Estimates, from a fitted model

For each compound: ML-estimated specific resistance [μΩ·cm]; ML-estimated highest phonon frequency [cm⁻¹]
Yb2CoSi3 is 116 410
YPtSi (space group Pnma, No. 62) is 56 340
VAu is 39.3 230
Ti<sub>2</sub>PAu<sub>2</sub> is 99 380
Zr<sub>3</sub>GaN (space group Pm-3m, No. 221) is 71 510
NiAl2 is 9.1 330
Ru<sub>2</sub>Pt is 10.5 230
CaCu<sub>1.85</sub>Na<sub>0.01</sub>P<sub>2</sub> is 38.6 370